Surrogate-model predictions

{"formula": "α-quartz SiO2", "case": "F on O's site next to interstitial Cu", "xc": "estimated HSE06", "binding energy for all-neutral constituents [eV]": 4.15}
{"formula": "cubic BAs", "case": "nearest-neighbour pair of the V_As defect and the N_i defect", "xc": "ML-HSE06", "reaction energy gain for v_As(+1) + N_i(0) → v_As–N_i(+1) [eV]": 3.08}
{"formula": "monoclinic HfO2", "sg": "P21/c", "case": "nearest-neighbour pair of one Sr atom in place of a host Hf atom and the Si_O substitutional defect", "xc": "surrogate HSE06", "binding energy for E_F pinned at the conduction band's bottom [eV]": -0.85}
{"formula": "corundum (Al2O3)", "case": "first-neighbour pair formed by the Ge-on-Al substitution and Ta substituting for Al", "xc": "surrogate HSE06", "binding energy (Fermi level at mid-gap) [eV]": -0.82}
{"formula": "hafnon, HfSiO4", "case": "nearest-neighbor pair of a Na_i interstitial and a vacant Si site", "xc": "ML-predicted HSE06", "binding energy for all-neutral constituents [eV]": 7.24}
{"formula": "SiGe, ordered as zinc blende (the real alloy is random)", "case": "complex of the Mg-on-Si substitution and the Sn_Si substitutional defect at nearest-neighbour separation", "xc": "estimated HSE06", "E_B (neutral) [eV]": 0.1}
{"formula": "bulk 2H-MoS2", "case": "Re_Mo-F_i complex", "xc": "ML-predicted HSE06", "binding energy (positive if they attract) (Fermi level at the valence band's top) [eV]": 0.35}
{"formula": "3C-SiC", "sg": "F-43m", "case": "complex of Cl on the C site and P on the Si site", "xc": "ML-HSE06", "association energy for Cl_C(+1) + P_Si(+1) + 2 e⁻ → Cl_C–P_Si(0) [eV]": 0.87}